Within ML-DFT (r2SCAN), FeOsSi2 (P4/mmm) is found to have a plasma frequency of 4.84 eV. amorphous Ge49Si36Na15 oxide was studied in ML-DFT (r2SCAN) (remark: a learned potential made the glass), where its static dielectric constant equals 5.74. Within ML-r2SCAN+rVV10 with HSE06 band edges, the cubic AlAs (111)A/cubic K₂Pt (110) interface, lattice match 2 is found to have a valence offset (film less substrate) of 0.48 eV. Within ML-hybrid DFT (HSE06), Sr on Ag's site in Ag2InAlO4 (P-3m1) (remark: further charges may be stable) is found to have a transition level above valence band (+1/0) of 2.01 eV. Ga₂Sr₂SiO₇ (P2₁, No. 4) was studied in ML-r2SCAN+rVV10, where its predicted band gap equals 4.23 eV. Within ML-DFT (r2SCAN), Mn at infinite dilution in Sn (Fd-3m, No. 227) is found to have a heat of solution from its element of 1.18 eV. In₃V₅ (I4/mcm, No. 140) was studied in ML-DFT-PBEsol, where its shear modulus equals 51 GPa. Within ML-hybrid DFT (HSE06), Ti₇Lu₂Ba₃O₂₀ (P2₁2₁2₁, No. 19) is found to have a formation energy of -3.32 eV/atom.